1. V₂Ca₄O₉ (#2): ML-r²SCAN+U (remark: without LO-TO splitting) highest optical phonon frequency at Γ 913 cm-1